Estimated by a model fitted to DFT

Q: What does surrogate HSE06 give for Cl on C's site next to interstitial Li in 3C-SiC?
A: The binding energy (positive if they attract) (Cl_C(+3) + Li_i(+1) → Cl_C–Li_i(+4)) is -1.34 eV.

Q: What does ML-predicted HSE06 give for In on B's site next to S on N's site in cubic BN (remark: shallow levels aren't counted)?
A: The charge transition level (+1/-1) below the conduction band minimum is 0.2 eV.

Task: estimate the estimated r2SCAN result for migration of interstitial Lu in HfSiO4 (space group I41/amd) (zircon-type, charge +1).
Answer: hopping barrier for long-range diffusion 0.42 eV

Q: What does ML-HSE06 give for Ta on Ga's site next to interstitial H in wurtzite GaN?
A: The binding energy (positive if they attract) (Ta_Ga(+1) + H_i(-1) → Ta_Ga–H_i(0)) is 1.42 eV.

Task: estimate the ML-estimated HSE06 result for a defect pair of vanadium at an interstitial site and Br incorporated on the Te sublattice in CdTe.
Answer: binding energy (positive if they attract) (Br_Te(+1) + vanadium_i(+1) → Br_Te–vanadium_i(+2)) -0.07 eV

Q: What does surrogate HSE06 give for the W_Zr-N_i complex in monoclinic ZrO2 (space group P21/c) (remark: shallow levels aren't counted)?
A: The ε(-1/-2) measured down from the conduction band edge is 0.99 eV.

Q: What does surrogate HSE06 give for the nearest-neighbour pair of one Be atom in place of a host Al atom and Y occupying one Al site in α-Al2O3?
A: The defect-pair binding energy for Be_Al(+1) + Y_Al(0) → Be_Al–Y_Al(+1) is 0.7 eV.

Q: What does ML-HSE06 give for interstitial N next to interstitial Ni in c-In2O3 (remark: shallow levels aren't counted)?
A: The transition level above valence band (+4/+3) is 0.43 eV.